ML-r2SCAN+rVV10 with HSE06 band edges predicts that P-3m1 Ag2F(01-11) on Pnnm PtO2(010) (remark: this method failed a lab check) has a hole barrier of 1.08 eV. ML-r2SCAN+rVV10 with HSE06 band edges gives hexagonal Cr2AlC(0001)/rhombohedral RbIO3(11-20) (remark: this method failed a lab check) a hole barrier of 2.08 eV. ML-r2SCAN+rVV10 with HSE06 band edges gives bcc Mo(110)/orthorhombic P2O5(100) (remark: this method failed a lab check) a hole barrier of 6.60 eV. ML-r2SCAN+rVV10 with HSE06 band edges gives P63/mmc Tm(10-10) on P21/c Ba2Bi2O5(100) (remark: this method failed a lab check; 4f levels left out) a hole barrier of 2.17 eV. ML-r2SCAN+rVV10 with HSE06 band edges predicts that hexagonal NbSe2(0001)/rhombohedral LiTaO3(11-20) (remark: this method failed a lab check) has a hole barrier of 2.68 eV. ML-r2SCAN+rVV10 with HSE06 band edges predicts that B20 PdGa(110)/cubic InP(110) (remark: this method failed a lab check) has a hole barrier of 0.92 eV. ML-r2SCAN+rVV10 with HSE06 band edges predicts that tetragonal YSi2(101)/cubic Gd2O3(110) (remark: this method failed a lab check; 4f levels left out) has a hole barrier of 4.13 eV. ML-r2SCAN+rVV10 with HSE06 band edges predicts that hexagonal Ti(0001)/rhombohedral InF3(01-12), lattice match 2 (remark: this method failed a lab check) has a hole barrier of 6.20 eV. ML-r2SCAN+rVV10 with HSE06 band edges predicts that hexagonal MoC(11-20)/SiO2(101) (I-42d) (remark: this method failed a lab check) has a hole barrier of 4.68 eV. ML-r2SCAN+rVV10 with HSE06 band edges predicts that TiSi2(010) (Fddd)/orthorhombic Sr3GeO(100) (remark: this method failed a lab check) has a hole barrier of -0.07 eV. ML-r2SCAN+rVV10 with HSE06 band edges gives C15 HfMo2(111)/zinc-blende BeTe(110) (remark: this method failed a lab check) a hole barrier of 1.26 eV. ML-r2SCAN+rVV10 with HSE06 band edges gives D03 LaMg3(111)/trigonal CaCd2P2(0001) (remark: this method failed a lab check) a hole barrier of 0.90 eV.